Estimated by a model fitted to DFT

{"formula": "TiSi2(021) [Cmcm]/TiAl(101)", "xc": "estimated r²SCAN+rVV10", "work of separation [J m⁻²]": 3.15}
{"formula": "P4/mmm FePt(101) on Pnma Sr2Ge(100)", "xc": "estimated r²SCAN+rVV10", "remark": "this method failed a lab check: work of separation", "work of separation [J m⁻²]": 1.31}
{"formula": "Pbca PdSe2(001) on P-43m Cu3TaTe4(100)", "xc": "estimated r²SCAN+rVV10", "work of separation [J m⁻²]": 0.6}
{"formula": "Fm-3m PtIn2(111) on R-3m La2GeI2(0001)", "xc": "estimated r²SCAN+rVV10", "remark": "this method failed a lab check: work of separation", "work of separation [J m⁻²]": 0.34}